Estimates, from a fitted model

For each compound: ML-estimated mean atomic volume [Å³]; ML-estimated ΔH_f [eV atom⁻¹]; ML-estimated modulus of compression [GPa]
In2Fe, 18.82 0.03 82
KScAs2O7, 14.87 -2.2 56
Co2HfInLiO6, 11.23 -2.2 147
Tl6OI4, 35.0 -0.63 17.3
W4O11 (P2_1/c), 13.23 -2.2 62
Cs2PdBr4, 41.8 -1.4 10.6
Rb3Al2As3O12, 15.52 -2.3 50.0
ordered CuTe0.5Se1.5 (Cc), 22.0 -0.16 51
BTeSe3Br, 26.7 -0.21 18.5
TiOsGe, 15.03 -0.58 219
K5Mg4Ge5H4S17N, 22.9 -1.0 26.8
Sr3In(BO3)3, 12.36 -2.9 89
K2MgC4O4, 14.15 -1.4 43.5
AgSbW6S16O6F30, 18.07 -1.7 13.7
BaSn(AsO4)2, 15.05 -2.0 52
Ba2Ni2V2Ta2O13, 12.72 -2.7 101